{"formula": "SnLu7Li4Rb3O16", "sg": "R3m", "xc": "ML-HSE06, of the electrons alone, at long wavelengths", "refractive index": 1.82}
{"formula": "KBrTe4", "sg": "I4_1/a", "xc": "ML-HSE06, of the electrons alone, at long wavelengths", "refractive index": 3.20}
{"formula": "Ca3AsN", "sg": "Imma", "xc": "ML-HSE06", "refractive index": 2.66}
{"formula": "GeC", "sg": "F-43m", "xc": "ML-r2SCAN", "refractive index": 2.77}
{"formula": "Sr3Ge2O7", "sg": "I4/mmm", "xc": "ML-HSE06", "refractive index": 1.93}
{"formula": "SnCdNi2Se3S", "sg": "Cm", "xc": "ML-r2SCAN, of the electrons alone, at long wavelengths", "refractive index": 3.82}
{"formula": "double perovskite RuErBa2O6", "xc": "ML-HSE06", "refractive index": 2.24}
{"formula": "NaSiB3", "sg": "R-3m", "xc": "ML-r2SCANh, of the electrons alone, at long wavelengths", "refractive index": 2.64}